Machine-learning estimates, not calculations

surrogate r2SCAN+rVV10 run on PdGa(100) on a PdCoO2(01-15) substrate finished: W_sep = 2.5 J/m^2
surrogate r2SCAN+rVV10 run on Pna21 MgSiN2(010) on Pnma SrCaGe(001) finished: W_sep = 1 J/m^2
surrogate r2SCAN+rVV10 run on MoSi2(101) on an InSb(110) substrate (remark: this method failed a lab check: work of separation) finished: W_sep = 1.2 J/m^2
surrogate r2SCAN+rVV10 run on Pmmn Ag3Sn(100) on P-3m1 Co2AlSi2(0001) finished: W_sep = 1.6 J/m^2